Output of a DFT surrogate for materials that may not exist (not first-principles results)

Crystal & Symmetry & Functional & Bulk modulus [GPa] \\
\hline
silver thioarsenate & P$\bar{4}$3n, #218 & ML-r2SCAN & 54 \\
CoCrN$_2$ & C2, #5 & ML-r2SCAN & 155 \\
Ba$_2$TlSb$_2$F & P1, #1 & ML-r2SCAN+rVV10 & 34.5 \\
CaPbMgSnTe$_4$ & Pmmm, #47 & ML-r2SCAN+rVV10 & 46.0 \\